Approximate values from a learned model for materials that may not exist (not simulated directly).

[an ML model of a dielectric-dependent hybrid+SOC] BaₓPb₁₋ₓSnO₃ (x = 0.5)–KTaO₃ heterointerface, strained to SrTiO₃ (001) (remark: this method failed a lab check): hole barrier from the first layer into the second = 0.52 eV
[an ML model of a dielectric-dependent hybrid+SOC] KNbO₃–BiInO₃ heterointerface, strained to AgNbO₃ (001) (remark: this method failed a lab check): hole barrier from the first layer into the second = -0.80 eV
[an ML model of a dielectric-dependent hybrid+SOC] KₓNa₁₋ₓTaO₃ (x = 0.5)–BaZrₓSn₁₋ₓO₃ (x = 0.5) heterointerface, strained to KTaO₃ (001) (remark: this method failed a lab check): hole barrier from the first layer into the second = 0.25 eV
[an ML model of a dielectric-dependent hybrid+SOC] β-Al1.25In0.5Ga0.25O3/β-Al1.25Ga0.75O3 on β-In0.25Ga1.75O3(010) (remark: this method failed a lab check): hole barrier from the first layer into the second = -0.10 eV
[an ML model of a dielectric-dependent hybrid+SOC] KNbO₃–AgTaₓSb₁₋ₓO₃ (x = 0.5) heterointerface, strained to K₀.₅Ag₀.₅TaO₃ (001) (remark: this method failed a lab check): hole barrier from the first layer into the second = -0.21 eV
[an ML model of a dielectric-dependent hybrid+SOC] KTaₓSb₁₋ₓO₃ (x = 0.5)–BaSnO₃ heterointerface, strained to SrZrO₃ (001) (remark: this method failed a lab check): hole barrier from the first layer into the second = 0.17 eV
[an ML model of a dielectric-dependent hybrid+SOC] Ba₀.₅Sr₀.₅Zr₀.₅Hf₀.₅O₃–LaₓY₁₋ₓScO₃ (x = 0.5) heterointerface, strained to LSAT (001) (remark: this method failed a lab check): hole barrier from the first layer into the second = -0.48 eV
[an ML model of a dielectric-dependent hybrid+SOC] KₓNa₁₋ₓTaO₃ (x = 0.5)–PbZrₓSn₁₋ₓO₃ (x = 0.5) heterointerface, strained to KNb₀.₅Sb₀.₅O₃ (001) (remark: this method failed a lab check): hole barrier from the first layer into the second = -0.78 eV
[an ML model of a dielectric-dependent hybrid+SOC] NaTaO₃–Ba₀.₅Sr₀.₅Hf₀.₂₅Ti₀.₇₅O₃ heterointerface, strained to KTaO₃ (001) (remark: this method failed a lab check): hole barrier from the first layer into the second = -0.22 eV
[an ML model of a dielectric-dependent hybrid+SOC] LaₓY₁₋ₓScO₃ (x = 0.5)–PbTiO₃ heterointerface, strained to CaZrO₃ (001) (remark: this method failed a lab check): hole barrier from the first layer into the second = -1.16 eV
[an ML model of a dielectric-dependent hybrid+SOC] β-(AlₓGa₁₋ₓ)₂O₃ (x = 0.375)–β-(InₓGa₁₋ₓ)₂O₃ (x = 0.125) heterointerface, strained to β-Al₁.₅Ga₀.₅O₃ (001) (remark: this method failed a lab check): hole barrier from the first layer into the second = -0.14 eV
[an ML model of a dielectric-dependent hybrid+SOC] BaTiₓGe₁₋ₓO₃ (x = 0.5)–Ba₀.₅Sr₀.₅Zr₀.₅Ge₀.₅O₃ heterointerface, strained to SrTiO₃ (001) (remark: this method failed a lab check): hole barrier from the first layer into the second = 0.42 eV
[an ML model of a dielectric-dependent hybrid+SOC] β-(InₓGa₁₋ₓ)₂O₃ (x = 0.25)–β-AlGaO₃ heterointerface, strained to β-AlIn₀.₂₅Ga₀.₇₅O₃ (010) (remark: this method failed a lab check): hole barrier from the first layer into the second = 0.07 eV
[an ML model of a dielectric-dependent hybrid+SOC] NaTaO3/K0.5Na0.5TaO3 on NdGaO3(001) (remark: this method failed a lab check): hole barrier from the first layer into the second = -0.16 eV
[an ML model of a dielectric-dependent hybrid+SOC] β-(AlₓIn₁₋ₓ)₂O₃ (x = 0.75)–β-Ga₂O₃ heterointerface, strained to β-Al₀.₂₅In₀.₅Ga₁.₂₅O₃ (2̄01) (remark: this method failed a lab check): hole barrier from the first layer into the second = -0.19 eV
[an ML model of a dielectric-dependent hybrid+SOC] BaₓPb₁₋ₓTiO₃ (x = 0.5)–BaGeO₃ heterointerface, strained to Ca₀.₅Pb₀.₅HfO₃ (001) (remark: this method failed a lab check): hole barrier from the first layer into the second = 0.66 eV
[an ML model of a dielectric-dependent hybrid+SOC] Ba₀.₅Sr₀.₅Sn₀.₂₅Ge₀.₇₅O₃–KₓNa₁₋ₓSbO₃ (x = 0.5) heterointerface, strained to K₀.₅Ag₀.₅TaO₃ (001) (remark: this method failed a lab check): hole barrier from the first layer into the second = 0.71 eV
[an ML model of a dielectric-dependent hybrid+SOC] β-Al₀.₇₅In₀.₅Ga₀.₇₅O₃–β-(AlₓGa₁₋ₓ)₂O₃ (x = 0.625) heterointerface, strained to β-Al₁.₅In₀.₂₅Ga₀.₂₅O₃ (010) (remark: this method failed a lab check): hole barrier from the first layer into the second = 0.18 eV
[an ML model of a dielectric-dependent hybrid+SOC] AgTaₓNb₁₋ₓO₃ (x = 0.75)–KₓAg₁₋ₓTaO₃ (x = 0.5) heterointerface, strained to NaNbO₃ (001) (remark: this method failed a lab check): hole barrier from the first layer into the second = 0.46 eV
[an ML model of a dielectric-dependent hybrid+SOC] KₓNa₁₋ₓTaO₃ (x = 0.5)–Sr₀.₅Pb₀.₅Sn₀.₇₅Ti₀.₂₅O₃ heterointerface, strained to LaGa₀.₂₅In₀.₇₅O₃ (001) (remark: this method failed a lab check): hole barrier from the first layer into the second = -0.60 eV
[an ML model of a dielectric-dependent hybrid+SOC] PbTiO₃–Sr₀.₅Pb₀.₅Zr₀.₅Sn₀.₅O₃ heterointerface, strained to Sr₀.₅Pb₀.₅Hf₀.₅Sn₀.₅O₃ (001) (remark: this method failed a lab check): hole barrier from the first layer into the second = 0.39 eV
[an ML model of a dielectric-dependent hybrid+SOC] PbTiₓGe₁₋ₓO₃ (x = 0.25)–CaHfₓSn₁₋ₓO₃ (x = 0.5) heterointerface, strained to SrTiO₃ (001) (remark: this method failed a lab check): hole barrier from the first layer into the second = 1.49 eV
[an ML model of a dielectric-dependent hybrid+SOC] SrₓCa₁₋ₓTiO₃ (x = 0.5)–NaSbO₃ heterointerface, strained to LaAlO₃ (001) (remark: this method failed a lab check): hole barrier from the first layer into the second = 1.24 eV
[an ML model of a dielectric-dependent hybrid+SOC] KNbO₃–BiLuO₃ heterointerface, strained to BiAlO₃ (001) (remark: this method failed a lab check): hole barrier from the first layer into the second = -1.31 eV
[an ML model of a dielectric-dependent hybrid+SOC] SrₓCa₁₋ₓSnO₃ (x = 0.5)–SrHfO₃ heterointerface, strained to PrScO₃ (001) (remark: this method failed a lab check): hole barrier from the first layer into the second = -0.21 eV
[an ML model of a dielectric-dependent hybrid+SOC] SrTiO₃–SrSnO₃ heterointerface, strained to LSAT (001) (remark: this method failed a lab check): hole barrier from the first layer into the second = 1.02 eV
[an ML model of a dielectric-dependent hybrid+SOC] β-(AlₓGa₁₋ₓ)₂O₃ (x = 0.625)–β-(AlₓIn₁₋ₓ)₂O₃ (x = 0.75) heterointerface, strained to β-Al₀.₅Ga₁.₅O₃ (010) (remark: this method failed a lab check): hole barrier from the first layer into the second = 0.17 eV
[an ML model of a dielectric-dependent hybrid+SOC] Ba0.5Pb0.5ZrO3/Ba0.5Ca0.5HfO3 on Ba0.5Pb0.5Hf0.5Ti0.5O3(001) (remark: this method failed a lab check): hole barrier from the first layer into the second = 1.05 eV
[an ML model of a dielectric-dependent hybrid+SOC] CaₓPb₁₋ₓTiO₃ (x = 0.5)–KTaO₃ heterointerface, strained to BaTiO₃ (001) (remark: this method failed a lab check): hole barrier from the first layer into the second = 1.32 eV
[an ML model of a dielectric-dependent hybrid+SOC] BaHfₓTi₁₋ₓO₃ (x = 0.75)–NaₓAg₁₋ₓTaO₃ (x = 0.5) heterointerface, strained to Ba₀.₅Ca₀.₅Hf₀.₅Ti₀.₅O₃ (001) (remark: this method failed a lab check): hole barrier from the first layer into the second = -0.60 eV
[an ML model of a dielectric-dependent hybrid+SOC] KTaₓSb₁₋ₓO₃ (x = 0.75)–Y₀.₅Bi₀.₅Al₀.₂₅Sc₀.₇₅O₃ heterointerface, strained to KNbO₃ (001) (remark: this method failed a lab check): hole barrier from the first layer into the second = -1.24 eV
[an ML model of a dielectric-dependent hybrid+SOC] β-Al₁.₂₅In₀.₅Ga₀.₂₅O₃–β-Al₀.₇₅In₀.₅Ga₀.₇₅O₃ heterointerface, strained to β-Al₀.₇₅Ga₁.₂₅O₃ (2̄01) (remark: this method failed a lab check): hole barrier from the first layer into the second = -0.19 eV